Crystal & Space group & System & Functional & Remark & Result \\
\hline
amorphous Te0.53Mg0.26Sc0.21O1.635 & - & - & ML-r2SCAN & a learned potential made the glass & formation energy per atom (ΔEf) -2.14 eV per atom \\
WMo2O6 & P42/mnm & (001) slab, from the bulk band edges & ML-HSE06 & - & IP 3.91 eV \\